* CdTe/Zn0.4375Cd0.0625Mg0.5Te on CdTe(001): ML-HSE06+SOC (remark: this method failed a lab check) band offset VBM(first layer) − VBM(second layer) 0.22 eV
* SrCo2Ga2 (I4/mmm): ML-r2SCAN meta-GGA electrical resistivity at 300 K 41.6 μΩ-cm
* amorphous BaO-ZrO₂ (44 mol% ZrO₂, balance BaO): ML-r2SCAN with HSE06's shift (remark: a learned potential made the glass; this method failed a lab check) predicted Tauc bandgap Eg 4.96 eV
* Gd₃Si₆N₁₁ (No. 100): ML-HSE06 hybrid DFT predicted Eg 4.29 eV
* Au₂P₂S₆ (No. 166): ML-r2SCANh (remark: without LO-TO splitting) ω_max(Γ) 622 cm^-1
* interface of MgSe₀.₇₅Te₀.₂₅ with In₀.₂₅Al₀.₅₆₂₅Ga₀.₁₈₇₅As₀.₂₅Sb₀.₇₅, strained to InAs (110): ML-HSE06+SOC (remark: this method failed a lab check) band offset CBM(second layer) − CBM(first layer) -0.01 eV
* Sr2Sn6MoSe8S3 (P1), temperature: 300: ML-r2SCAN+rVV10 r2SCAN-BTE orientationally averaged lattice thermal conductivity at 300 K in the isotopically pure limit 0.59 W/mK
* Sr₁₄Cu₇AgF₅₈ (No. 4): ML-r2SCAN meta-GGA (remark: without LO-TO splitting) ω_max(Γ) 619 cm^-1
* orthorhombic BaPdS₂ (110) covered by orthorhombic YF₃ (010): ML-r2SCAN+rVV10 (remark: this method failed a lab check) work per unit area to separate the interface into two free surfaces 0.42 J/m²
* Mo (110)–1L-HfS₂ interface: ML-r2SCAN+rVV10 with HSE06 band edges (remark: this method failed a lab check) n-type Schottky barrier 0.41 eV
* Mo (100)–1L-WS₂ interface: ML-r2SCAN+rVV10 unrelaxed W_sep 1.90 J/m²
* Mg2GaTaN4 (Pmn21), Ga on N's site: ML-DD-RSH-CAM (remark: further charges may be stable) E(1+/0) - E_VBM 2.97 eV